Estimates from a network trained on simulations for materials that may not exist.

hexagonal HfRhGe2 (space group No. 187) was studied in ML-r²SCAN, where its widest phononic band gap equals 6 cm^-1.
monoclinic Rb2SeBr6 (space group No. 14) was studied in ML-r2SCAN+rVV10, where its highest phonon frequency ω_max equals 233 cm^-1.
Within ML-r²SCAN, Ti2CrB6 (space group P6/mmm) is found to have a universal anisotropy factor AU of 0.15.
Mn2S3O8 (space group C2/c) was studied in ML-r2SCAN+U, where its SOC-corrected formation energy equals -1.6 eV/atom.